Crystal  Symmetry  System  Method  Remark  Result
LaAlO3(10−14)–CuAu(101) interface  -  -  ML-r2SCAN+rVV10  this method failed a lab check  ideal work of separation 1.01 J/m^2
a-La0.6Hf0.4O1.7 on top of 1L MoTe2  -  -  ML-r2SCAN with hybrid band edges  a learned potential made the glass; this method failed a lab check  conduction band offset (insulator relative to the semiconductor) 2.94 eV
LaxY1−xScO3 (x = 0.5)/CaSnO3 heterostructure on a (001) PbHf0.25Sn0.75O3 substrate  -  -  an ML model of a dielectric-dependent hybrid+SOC  this method failed a lab check  band offset CBM(second layer) − CBM(first layer) -2.47 eV
BiAlF6  R-3  -  ML-r2SCAN+U  without LO-TO splitting  highest Γ-point phonon frequency 633 cm-1
Mo5Cr3O16  Cm  -  ML-r2SCAN+U  -  ΔEf -2.09 eV atom⁻¹
CTe5  P2/m  -  ML-r2SCAN+rVV10  -  estimated energy gap 0.00 eV
orthorhombic Cs6NaB2P6 (100) surface  Pmm2, #25  from the bulk band edges  ML-r2SCAN+rVV10  -  ionisation energy 2.24 eV
monoclinic BaNiRu2O8  C2/m, #12  -  ML-r2SCAN+U  -  hole effective mass mh* 7.1 m_e
In0.5Ga0.5As0.9375P0.0625/HgS heterostructure on a (001) InAs0.875P0.125 substrate  -  -  ML-HSE06+SOC  this method failed a lab check  band offset VBM(first layer) − VBM(second layer) 0.53 eV
triclinic Ca5TiSn4(BO3)10  P-1, #2  -  ML-r²SCAN  -  hole effective mass mh* 8.2 m_e
orthorhombic NaDyTi2O6  Pmn2_1, #31  -  ML-r²SCAN  -  hole effective mass mh* 3.3 m_e
orthorhombic LaAlN2  Pmc2_1, #26  N hopping between interstitial positions, path: the easiest  ML-HSE06 on a learned potential's paths  -  diffusion barrier 1.20 eV
NdSmAl2B2S9  C2/m  -  ML-r²SCAN  -  G 30.2 GPa
Ga24Al7BN32  P1  (100) surface  ML-r²SCAN  -  surface energy σ 1.87 J/m^2
monoclinic ZnLaAl3O7  Cc, #9  -  ML-HSE06 with spin-orbit coupling where it matters, over all directions  -  electron effective mass 0.46 m_e
cubic Co17P8 (110) surface  Fm-3m, #225  -  ML-r²SCAN  -  surface energy σ 2.08 J/m^2